Calculated results with some random noise added

monoclinic HfO2 (P21/c), In on Hf's site next to Ta on Hf's site | approximate HSE06 | binding energy for In_Hf⁰ + Ta_Hf⁺ → (In_Hf–Ta_Hf)⁺ (> 0 is attractive): -0.06 eV
tetragonal zirconium(IV) silicate (ZrSiO₄) (No. 141), nitrogen dopant on an oxygen site complexed with a phosphorus dopant on a silicon site | approximate HSE06 | binding energy for N_O⁰ + P_Si⁺ → (N_O–P_Si)⁺ (> 0 is attractive): 0.55 eV
cubic red copper oxide (Cu₂O) (No. 224), nitrogen dopant on an oxygen site complexed with a missing copper atom | approximate HSE06 (remark: the host may rearrange around v_Cu(0)) | binding energy for neutral pair from neutral constituents (> 0 is attractive): -0.18 eV
germanium (Ge), silicon–vacancy pair | approximate HSE06 | binding energy for neutral pair from neutral constituents (> 0 is attractive): -0.5 eV
rhombohedral perovskite lanthanum aluminium oxide, strontium dopant on a lanthanum site complexed with a missing lanthanum atom | approximate HSE06 (remark: Sr_La–v_La(+1) has rearranged away from the named sites; the host may rearrange around Sr_La–v_La(+1); a lower state of Sr_La–v_La(+1) may be missing) | binding energy for Sr_La⁰ + v_La⁺ → (Sr_La–v_La)⁺ (> 0 is attractive): 1.56 eV
zinc blende SiGe (No. 216), tin dopant on a germanium site complexed with a missing germanium atom, modeled as an ordered alloy | approximate HSE06 (remark: Sn_Ge–v_Ge(-2) can rearrange into a lower defect; Sn_Ge(0) can rearrange into a lower defect; v_Ge(-2) can rearrange into a lower defect) | binding energy for Sn_Ge⁰ + v_Ge²⁻ → (Sn_Ge–v_Ge)²⁻ (> 0 is attractive): 0.42 eV
4H-SiC (P63mc), P on Si's site next to vanadium (V, which isn't a vacancy) on Si's site | approximate HSE06 | binding energy for P_Si⁺ + vanadium_Si⁺ → (P_Si–vanadium_Si)²⁺ (> 0 is attractive): -0.11 eV
aluminium nitride (AlN), carbon dopant on a nitrogen site complexed with a scandium dopant on an aluminum site | approximate HSE06 | binding energy for C_N³⁺ + Sc_Al⁰ → (C_N–Sc_Al)³⁺ (> 0 is attractive): 0.88 eV
monoclinic gallium sesquioxide, carbon dopant on an oxygen site complexed with an interstitial hydrogen atom | approximate HSE06 (remark: the host may rearrange around C_O(+2)) | binding energy for C_O²⁺ + Hᵢ⁺ → (C_O–Hᵢ)³⁺ (> 0 is attractive): -0.01 eV
gallium mononitride (GaN), arsenic dopant on a nitrogen site complexed with an iron dopant on a gallium site | approximate HSE06 | binding energy for neutral pair from neutral constituents (> 0 is attractive): 0.09 eV
quartz (silicon(IV) oxide) (No. 154), germanium dopant on a silicon site complexed with an oxygen interstitial | approximate HSE06 | binding energy for Ge_Si⁰ + Oᵢ⁺ + h⁺ → (Ge_Si–Oᵢ)²⁺ (> 0 is attractive): 0.57 eV
zircon-type hafnium(IV) silicate, boron dopant on a silicon site complexed with a fluorine dopant on an oxygen site | approximate HSE06 (remark: the host may rearrange around F_O(-1)) | binding energy for B_Si⁻ + F_O⁻ → (B_Si–F_O)²⁻ (> 0 is attractive): -0.83 eV
gallium monoarsenide (GaAs), beryllium dopant on a gallium site complexed with a gallium antisite on the arsenic site | approximate HSE06 | binding energy for neutral pair from neutral constituents (> 0 is attractive): 0.29 eV
gallium monophosphide (GaP), silicon dopant on a gallium site complexed with a missing phosphorus atom | approximate HSE06 (remark: Si_Ga–v_P can rearrange into a lower defect; v_P can rearrange into a lower defect) | binding energy for Si_Ga⁺ + v_P⁻ → (Si_Ga–v_P)⁰ (> 0 is attractive): 0.11 eV
monoclinic zirconium(IV) oxide, chlorine dopant on an oxygen site complexed with a strontium dopant on a zirconium site | approximate HSE06 | binding energy for Cl_O⁰ + Sr_Zr²⁻ → (Cl_O–Sr_Zr)²⁻ (> 0 is attractive): 1.29 eV
elemental silicon (Si), substitutional nitrogen impurity complexed with a substitutional sulfur impurity | approximate HSE06 | binding energy for neutral pair from neutral constituents (> 0 is attractive): 2.54 eV
alpha-aluminum(III) oxide, calcium dopant on an aluminum site complexed with a fluorine dopant on an oxygen site | approximate HSE06 | binding energy for Ca_Al⁻ + F_O⁻ → (Ca_Al–F_O)²⁻ (> 0 is attractive): 0.74 eV
2H-tungsten(IV) selenide, chlorine dopant on a selenium site complexed with a missing tungsten atom | approximate HSE06 | binding energy for Cl_Se⁺ + v_W²⁻ → (Cl_Se–v_W)⁻ (> 0 is attractive): 2.05 eV
C (Fd-3m), Mg on C's site next to N on C's site | approximate HSE06 | binding energy for neutral pair from neutral constituents (> 0 is attractive): 5.57 eV
monoclinic indium gallium zinc oxide (InGaZnO₄) (No. 10), nitrogen dopant on an oxygen site complexed with a missing zinc atom, modeled as an ordered alloy | approximate HSE06 (remark: N_O–v_Zn(+3) can rearrange into a lower defect; the host may rearrange around N_O–v_Zn(+3); N_O–v_Zn can rearrange into a lower defect) | binding energy for Fermi energy at mid-gap (> 0 is attractive): 2.96 eV
bixbyite In2O3 (Ia-3), Mo on In's site next to interstitial F | approximate HSE06 (remark: Mo_In–F_i(+2) is lower with its parts further apart; F_i can rearrange into a lower defect) | binding energy for Fermi energy at mid-gap (> 0 is attractive): 1.37 eV
Si2N2O (Cmc21), O on N's site next to interstitial H | approximate HSE06 (remark: the host may rearrange around O_N–H_i(-2)) | binding energy for O_N⁻ + Hᵢ⁻ → (O_N–Hᵢ)²⁻ (> 0 is attractive): 0.63 eV
monoclinic hafnium zirconate (HfZrO₄) (No. 7), strontium dopant on a hafnium site complexed with a tungsten dopant on a hafnium site, modeled as an ordered alloy | approximate HSE06 | binding energy for Sr_Hf²⁻ + W_Hf⁰ → (Sr_Hf–W_Hf)²⁻ (> 0 is attractive): 0.02 eV
c-boron nitride, carbon dopant on a boron site complexed with a silicon dopant on a boron site | approximate HSE06 | binding energy for neutral pair from neutral constituents (> 0 is attractive): 2.77 eV
beta-trisilicon tetranitride, phosphorus dopant on a silicon site complexed with an interstitial hydrogen atom | approximate HSE06 | binding energy for P_Si⁺ + Hᵢ⁺ → (P_Si–Hᵢ)²⁺ (> 0 is attractive): -0.91 eV
magnesium monoxide (MgO), aluminum dopant on a magnesium site complexed with an interstitial hydrogen atom | approximate HSE06 | binding energy for neutral pair from neutral constituents (> 0 is attractive): 2.94 eV
molybdenite (moly disulfide) (No. 194), tungsten dopant on a molybdenum site complexed with a missing molybdenum atom | approximate HSE06 (remark: W_Mo–v_Mo(-3) may not be converged; v_Mo(-3) may not be converged) | binding energy for W_Mo⁰ + v_Mo³⁻ → (W_Mo–v_Mo)³⁻ (> 0 is attractive): -0.01 eV
tetragonal strontium titanium trioxide (No. 140), aluminum dopant on a titanium site complexed with a niobium dopant on a titanium site | approximate HSE06 (remark: sensitive to the host's soft mode; the perfect host can distort, which the reference lacks) | binding energy for Al_Ti⁻ + Nb_Ti⁺ → (Al_Ti–Nb_Ti)⁰ (> 0 is attractive): 0.17 eV
A-type lanthanum sesquioxide, fluorine dopant on an oxygen site complexed with a nitrogen dopant on an oxygen site | approximate HSE06 (remark: the host may rearrange around F_O–N_O(+6); F_O–N_O(+6) may not be converged; the host may rearrange around N_O(+5); N_O(+5) may not be converged) | binding energy for F_O⁺ + N_O⁵⁺ → (F_O–N_O)⁶⁺ (> 0 is attractive): -0.8 eV